These calculated values have been blurred a little, so none is exact

Calculations on Ge on Si's site next to a vacancy of Si in 4H-SiC (space group P63mc) with approximate HSE06 (remark: Ge_Si–v_Si can rearrange into a lower defect) yield a (1-/2-) CTL above the VBM of 2.76 eV.
With approximate r2SCAN, we obtain for Mg interstitial migration in zinc-blende CdTe (space group F-43m) (q = +2) a ΔEm for 3D migration of 1.03 eV.
Calculations on N on C's site next to interstitial H in C (space group Fd-3m) with approximate HSE06 yield a complex binding energy for (N_C-H_i) (q = 0) from N_C (q = 0) + H_i (q = 0) (positive = bound) of 4.06 eV.
With approximate HSE06, we obtain for a complex of a Ge atom occupying a Ga lattice site and a Ge atom occupying a Ga lattice site (Ge_Ga–Ge_Ga) in monoclinic Ga2O3 a complex binding energy for (Ge_Ga-Ge_Ga) (q = +2) from Ge_Ga (q = +1) + Ge_Ga (q = +1) (positive = bound) of -0.03 eV.